These calculated values have been blurred a little, so none is exact

2H-MoS2 [P63/mmc], Nb on Mo's site next to interstitial H / approximate HSE / binding energy of the complex for EF at midgap (energy released on pairing): 0.4 eV
diamond cubic silicon [Fd-3m], Cl at an interstitial site paired with substitutional As / approximate HSE / binding energy of the complex for (As_Si–Clᵢ) (q = +2) formed from As_Si (q = +1) + Clᵢ (q = +1) (energy released on pairing): -0.09 eV
cubic gallium(III) phosphide, P vacancy paired with a Cd-for-Ga substitution / approximate HSE (remark: v_P can rearrange into a lower defect) / binding energy of the complex for (Cd_Ga–V_P) (q = +2) formed from Cd_Ga (q = -1) + V_P (q = +3) (energy released on pairing): 2.12 eV
monoclinic hafnium dioxide, Y-for-Hf substitution paired with a Ti-for-Hf substitution / approximate HSE / binding energy of the complex for (Ti_Hf–Y_Hf) (q = -1) formed from Ti_Hf (q = 0) + Y_Hf (q = -1) (energy released on pairing): 0 eV
β-Ga2O3 [C2/m], Hf on Ga's site next to In on Ga's site / approximate HSE / binding energy of the complex for (Hf_Ga–In_Ga) (q = +1) formed from Hf_Ga (q = +1) + In_Ga (q = 0) (energy released on pairing): -0.13 eV
beta-silicon nitride [P6₃/m], N vacancy paired with a Ti-for-Si substitution / approximate HSE / binding energy of the complex for (Ti_Si–V_N) (q = 0) formed from Ti_Si (q = 0) + V_N (q = 0) (energy released on pairing): 1.96 eV
monoclinic zirconium oxide, N-for-O substitution paired with a Ga-for-Zr substitution / approximate HSE / (2−/2+) level relative to the valence band maximum: 2.71 eV
cubic Y2O3 [Ia-3], Al on Y's site next to a vacancy of Y / approximate HSE (remark: the host may rearrange around Al_Y–v_Y(-1)) / binding energy of the complex for (Al_Y–V_Y) (q = -1) formed from Al_Y (q = 0) + V_Y (q = -1) (energy released on pairing): 1.31 eV
alpha-gallium(III) nitride, Be at an interstitial site paired with a Mn-for-Ga substitution / approximate HSE / binding energy of the complex for (Mn_Ga–Beᵢ) (q = +1) formed from Mn_Ga (q = -1) + Beᵢ (q = +2) (energy released on pairing): 1.29 eV
zinc-blende SiGe [F-43m], Sb on Si's site next to interstitial H, an ordered alloy / approximate HSE (remark: Sb_Si–H_i(0) can rearrange into a lower defect; Sb_Si–H_i can rearrange into a lower defect) / binding energy of the complex for neutral pair from neutral constituents (energy released on pairing): 1.12 eV
HZO [Pc], Ta-for-Hf substitution paired with a Mg-for-Hf substitution, ordered alloy phase / approximate HSE (remark: the host may rearrange around Mg_Hf–Ta_Hf(+2); the host may rearrange around Mg_Hf–Ta_Hf(+1)) / (+/2+) level relative to the valence band maximum: 1.26 eV
4H-silicon carbide, O-for-C substitution paired with a Mg-for-Si substitution / approximate HSE / binding energy of the complex for EF at the CBM (energy released on pairing): 2.03 eV